ML estimates for materials that may not exist (not simulated directly):

## LiMg$_2$Al$_2$PTe$_4$ (P2$_1$), magnesium vacancy hopping, ion charge: 2, path: the easiest
ML-HSE06 on a learned potential's paths results
migration barrier: 0.72 eV

## Y$_3$Pd$_4$ (3$\bar{2}$$\bar{1}$2) (R$\bar{3}$)
ML-DFT-PBEsol results
work function: 3.52 eV

## LaLu$_7$Ta$_8$O$_{32}$ (C2), In$_\text{Ta}$
ML-r²SCAN with HSE06 band edges results
remark: further charges may be stable
transition level above valence band (0/-1): 1.03 eV

## Ba$_{0.5}$Sr$_{0.5}$Zr$_{0.25}$Ti$_{0.75}$O$_3$/BiSc$_{0.75}$Al$_{0.25}$O$_3$ heterojunction (substrate: La$_{0.5}$Bi$_{0.5}$Al$_{0.5}$Sc$_{0.5}$O$_3$(001))
an ML model of a dielectric-dependent hybrid + spin-orbit coupling results
remark: this method failed a lab check
electron barrier from the first layer into the second: 0.88 eV